Neither calculated nor measured, every value below is a machine-learned model's estimate of what the named method would find. Some random noise has been added.

With the estimated HSE06 functional, the pair binding energy for the Ba-on-Ge substitution and interstitial Al side by side in SiGe, ordered as zinc blende (the real alloy is random) (remark: all defects neutral) works out to 3.0 eV.
Evaluating the pair binding energy (neutral charge states, negative if unbound) for an extra Ti atom between lattice sites and one Y atom in place of a host Si atom in adjacent positions in the silicon lattice with estimated HSE06 gives 2.19 eV.
Next is one Au atom in an interstitial position as a nearest neighbour of interstitial H in SiGe (F-43m), where estimated HSE06 puts the pair binding strength (energy by which the neutral pair lies below its separate neutral constituents) at 1.6 eV.
This section concerns the defect in Si made by adding one Mn atom in an interstitial position to the vacancy-dopant cluster Te2V, whose capture energy (drop in energy on adding one neutral interstitial to the neutral cluster) in estimated HSE06 is 2.10 eV.
Property: total complex binding energy (summed formation energies of the neutral constituents minus that of the neutral cluster); system: a monovacancy with two C and one In substituted in its first shell in Si (Fd-3m); estimated HSE06 value: about 2.6 eV.
Result for the vacancy-dopant cluster Se2V in germanium after capturing an interstitial Pt atom (remark: all defects neutral), estimated HSE06 level, interstitial-to-cluster binding energy: 2.6 eV.
In the case of one N atom in an interstitial position in the first coordination shell of the Al_Si substitutional defect in silicon (remark: all defects neutral), the defect-pair binding energy from estimated HSE06 is about 2.0 eV.
In the estimated HSE06 description of the SbSe3V complex in Ge (Fd-3m) (remark: all defects neutral), the cumulative binding energy is 8.1 eV.
The value we adopt for the estimated HSE06 association energy (energy released on pairing, with all species neutral) of Ag occupying one Si site paired with Re occupying one Si site at nearest-neighbour distance in Si is about 0.5 eV.
For the defect-pair binding energy (all species neutral, positive for attraction) of a single Cr interstitial and one Ge atom in place of a host Si atom on neighbouring sites in silicon, estimated HSE06 yields 0.32 eV.
The estimated HSE06 data give the defect binding energy (pair and separate parts all uncharged, positive means bound) for As on the Ge sublattice with a single O atom replacing Ge as its nearest neighbour in SiGe, ordered as zinc blende (the real alloy is random) as about 0.8 eV.
For substitutional Au on the Ge site paired with substitutional N on the Ge site at nearest-neighbour distance in SiGe, the pair dissociation energy (energy needed to split the neutral pair into isolated neutral defects) expected from estimated HSE06 is about 1.2 eV.
Estimated HSE06 puts the neutral-pair binding energy for substitutional Cu on the Ge site with H at an interstitial site as its nearest neighbour in SiGe at about 1.45 eV.
With estimated HSE06, the binding energy for the first-neighbour pair formed by substitutional Ni on the Ge site and H at a site normally held by Si in SiGe, ordered as zinc blende (the real alloy is random) (remark: all defects neutral) is 1.40 eV.
Evaluating the stepwise interstitial binding energy for the dopant-decorated vacancy P2V in Si (Fd-3m) after capturing a single Na interstitial (remark: all defects neutral) with estimated HSE06 gives 2.5 eV.
Modelling the nearest-neighbour pair of Mg at a site normally held by Si and Hf on a host lattice site in Si (Fd-3m) with estimated HSE06, one finds that the pair binding energy (neutral charge states, negative if unbound) is about 1.29 eV.
In the case of O at an interstitial site and the Sc_i defect on neighbouring sites in Si, the binding energy (drop in energy from two distant neutral defects to one neutral pair) from estimated HSE06 is 1.28 eV.
System: Zr at an interstitial site trapped by the Be2V complex in Si (Fd-3m) (remark: all defects neutral); functional: estimated HSE06; stepwise interstitial binding energy: about 3.60 eV.
